Estimates for ideal, clean interfaces

surrogate r²SCAN+rVV10 run on orthorhombic potassium triselenide (100)/orthorhombic sodium tetrafluoroaluminate (010) interface finished: work of separation = 0.2 J/m²
surrogate r²SCAN+rVV10 run on cubic zinc gallate (110)/cubic titanium cobalt antimonide (110) interface finished: work of separation = 2.3 J/m²
surrogate r²SCAN+rVV10 run on tetragonal Sr₂Nb₅O₉(001)/tin selenide (010) (Cmcm) interface (remark: this method failed a lab check: work of separation) finished: work of separation = 1 J/m²
surrogate r²SCAN+rVV10 run on rhombohedral germanium telluride (11-20)/rhombohedral aluminum fluoride (10-14) interface finished: work of separation = 0.4 J/m²
surrogate r²SCAN+rVV10 run on fcc silver(100)/orthorhombic yttrium orthoaluminate (100) interface (remark: this method failed a lab check: work of separation) finished: work of separation = 1 J/m²
surrogate r²SCAN+rVV10 run on cuprite cuprous oxide (110)/cubic NbRuSb(110) interface finished: work of separation = 2.4 J/m²
surrogate r²SCAN+rVV10 run on rhombohedral diyttrium carbide (0001)/trigonal MgO₂H₂(0001) interface (remark: this method failed a lab check: work of separation) finished: work of separation = 0.5 J/m²
surrogate r²SCAN+rVV10 run on rhombohedral RbLuO₂(10-14)/rhombohedral yttrium oxyfluoride (0001) interface finished: work of separation = 0.5 J/m²